Estimated by a model fitted to DFT

With estimated HSE06, we obtain for the I_Si–V_Si complex with charge +1 in 4H-SiC a migration barrier of 6.2 eV. With ML-estimated HSE06, we obtain for interstitial Sn diffusion in GaSb [F-43m] (zinc-blende, charge -2) an activation energy for migration of 1.04 eV. Calculations on the 0 state of Zr_Be + V_Be complex in BeO [P63mc] (wurtzite) with estimated r2SCAN yield a hopping barrier for long-range diffusion of 2.53 eV. With ML-predicted HSE06, we obtain for interstitial Ta diffusion in ZrO2 [P42/nmc] (tetragonal, charge 0) a diffusion barrier of 1.79 eV.